Properties predicted by machine learning for materials that may not exist

Within ML-HSE06, SbBiAs2Se6 (space group R3) is found to have an estimated E_gap of 1.22 eV.
Within ML-HSE06, Co3In13Ba3 (space group Pmc21) is found to have an estimated E_gap of 0.00 eV.
Hf3Y4O12 (space group P-1) was studied in ML-G0W0 with spin-orbit coupling, where its estimated E_gap equals 6.79 eV.
GdCeO2Br2 (space group P4mm) was studied in ML-HSE06, where its estimated E_gap equals 3.50 eV.
InGeNbO6 (space group P42nm) was studied in ML-HSE06, where its estimated E_gap equals 3.58 eV.
Sr4H35C28IN6 (space group P-1) was studied in ML-HSE06, where its estimated E_gap equals 3.55 eV.
PdHfSi (space group F-43m) was studied in ML-HSE06, where its estimated E_gap equals 1.01 eV.
RuCr3Cs6F18 (space group R3m) was studied in ML-HSE06, where its estimated E_gap equals 2.89 eV.
Mg(BrO4)2·4H2O (space group C2/m) was studied in ML-HSE06, where its estimated E_gap equals 5.62 eV.
Within an ML model of an optimally tuned hybrid with spin-orbit coupling, GaYZnO4 (space group R-3) is found to have an estimated E_gap of 5.69 eV.
Gd4GeTe3 (space group I4/mmm) was studied in ML-HSE06, where its estimated E_gap equals 0.00 eV.
Within ML-HSE06, TaY6O12 (space group R-3) is found to have an estimated E_gap of 0.00 eV.